Surrogate-model predictions

{"compound": "hexagonal Nb3Te4(10-10)/orthorhombic IrGe(011) interface", "method": "surrogate r2SCAN+rVV10", "work of separation [J/m^2]": 1.66}
{"compound": "hexagonal AuSn(10-10)/hexagonal V2AlC(10-10) interface", "method": "surrogate r2SCAN+rVV10", "work of separation [J/m^2]": 1.87}
{"compound": "C15 YPt2(100)/cubic ScS(100) interface", "method": "surrogate r2SCAN+rVV10", "work of separation [J/m^2]": 1.94}
{"compound": "Fe(110) on top of Al2SiO5(001) (andalusite structure)", "method": "surrogate r2SCAN+rVV10", "remark": "this method failed a lab check: a work of adhesion's change between two substrates", "work of separation [J/m^2]": 1.02}
{"compound": "Fm-3m CaF2(110) on F-43m CuI(110)", "method": "surrogate r2SCAN+rVV10", "work of separation [J/m^2]": 0.24}
{"compound": "tetragonal BaTe2(101)/monoclinic Y2SiO5(10-1) interface", "method": "surrogate r2SCAN+rVV10", "work of separation [J/m^2]": 0.91}
{"compound": "CsCl-type LiTl(111)/hexagonal AlB2(10-11) interface", "method": "surrogate r2SCAN+rVV10", "work of separation [J/m^2]": 1.48}
{"compound": "orthorhombic CaTi2O4(001)/orthorhombic AlGaN2(010) [wurtzite (10-10)] interface", "method": "surrogate r2SCAN+rVV10", "remark": "this method failed a lab check: work of separation", "work of separation [J/m^2]": 2.56}
{"compound": "I-4 BAsO4(100) on F-43m Li2AgSb(110)", "method": "surrogate r2SCAN+rVV10", "work of separation [J/m^2]": 1.07}
{"compound": "R-3m Bi3Se4(0001) on P6/mmm YCo5(0001)", "method": "surrogate r2SCAN+rVV10", "work of separation [J/m^2]": 2.1}
{"compound": "tetragonal NbP(001)/cubic RbI(110) interface", "method": "surrogate r2SCAN+rVV10", "remark": "this method failed a lab check: work of separation", "work of separation [J/m^2]": 0.66}
{"compound": "B2 VTc(110)/hexagonal Nb3S4(10-10) interface", "method": "surrogate r2SCAN+rVV10", "work of separation [J/m^2]": 2.38}